Estimates, from a fitted model

compound | ML-estimated formation enthalpy [eV per atom]
Cs2Br5 | -1.24
Tb2Sn2S7 | -1.36
NiIr [Fd-3m] | 0.02
Mg3ScSe3 [Pnma] | -1.41
Co4CO4 | -1.13
Rb3CdCl5 | -2.01
NbBr3 | -1.12
Sr3Ta3P7 | -1.02
K8N2O [I41md] | -0.31
Zr5Ge4B6 | -0.85
AlZn | -0.06
ScO2 | -3.31
Rb2PdBr4 | -1.41
Cs3DyAuBr4Cl5 | -1.73
Ni4As2O9 | -1.45
Ag2TeO4 | -0.75
ErAlO3 | -3.77
RbInMoO5 | -2.04
Rh3Sb2S2 | -0.53
GdCoO3 | -2.59
ScH3 | -0.52
Rb2SbTe2I7 | -0.68
Ca2Re2O9 | -2.32
Zn2PdO4 | -1.25